# Machine-learning estimates for known or invented materials (not first-principles results)

We ran ML-r2SCAN on Rb₂Li₁₄Zr₃O₁₄ [Immm] and found that its widest phonon gap is 7 cm-1.
We ran ML-r2SCAN on EuGe₄Mo₉Rh [R3̄m] and found that its widest phonon gap is 2 cm-1.